Rough figures, taken from calculations and perturbed at random

4H-SiC [P63mc], Ga_Si-V_Si complex
functional: approximate HSE06
remark: Ga_Si–v_Si(-1) can rearrange into a lower defect; Ga_Si–v_Si can rearrange into a lower defect; v_Si can rearrange into a lower defect
binding energy (positive if they attract) (Ga_Si(-1) + v_Si(0) → Ga_Si–v_Si(-1)): 0.06 eV

polar orthorhombic HfO2, Sr on Hf's site next to Ti on Hf's site
functional: approximate HSE06
remark: the host may rearrange around Sr_Hf–Ti_Hf(0)
0/-2 level relative to the VBM: 0.98 eV